Within ML-DFT (r2SCAN), LaEuBi5As5 [R-3m, No. 166] (remark: without LO-TO splitting) is found to have a highest phonon wavenumber at q = 0 (without LO–TO splitting) of 173 1/cm.

Within ML-r²SCAN on a learned potential's paths, Ag vacancy migration in Ag3SbS4 [I-42m, No. 121] (ion charge: 1, path: the easiest) is found to have a diffusion barrier of 0.4 eV.

Within an ML model of a dielectric-dependent hybrid + SOC, the La0.5Bi0.5AlO3/LaAlO3 heterojunction on YGa0.25Lu0.75O3(001) (remark: this method failed a lab check) is found to have a conduction band discontinuity ΔEc (positive if higher in LaAlO3) of 1.1 eV.

glassy Ta0.76Sr0.24O2.14 was studied in ML-r²SCAN+rVV10 (remark: a learned potential made the glass), where its elastic modulus equals 78 GPa.